formula & space group & theory & absorption of a small sphere in water (700 to 1350 nm) [μm²/μm³] \\
\hline
CaGa$_2$RhSi & R$\bar{3}$, rhombohedral & ML-DFT (r2SCAN) & 5.4 \\
F$_2$InPd$_{12}$Pt$_6$ & R3m, rhombohedral & ML-DFT (r2SCAN) & 3.6 \\
AsS$_2$Y$_3$ & Immm, orthorhombic & ML-DFT (r2SCAN) & 15 \\
Ga$_3$MgSr$_2$ & Fmmm, orthorhombic & ML-DFT (r2SCAN) & 5.5 \\
NbFeNiAs & Pmm2 & ML-DFT (r2SCAN) & 4.1 \\
AsBa$_2$Pd$_6$Sn & R$\bar{3}$m, rhombohedral & ML-DFT (r2SCAN) & 7.3 \\
AgAu$_6$Ca$_5$CuTi & P4/nmm, tetragonal & ML-DFT (r2SCAN) & 5.9 \\
Pt$_5$Zn$_3$ & Cmmm, orthorhombic & ML-DFT (r2SCAN) & 4.5 \\
IrMg$_4$PtSi$_2$ & P$\bar{6}$m2, hexagonal & ML-DFT (r2SCAN) & 5.4 \\
Au$_2$GeLaSi & P$\bar{3}$1c, trigonal & ML-DFT (r2SCAN) & 6.4 \\
Co$_2$Te$_3$ & P$\bar{1}$, triclinic & ML-DFT (r2SCAN) & 5.0 \\
Al$_9$Ca$_6$InTl$_3$Zn$_{15}$ & P$\bar{4}$m2, tetragonal & ML-DFT (r2SCAN) & 5.3 \\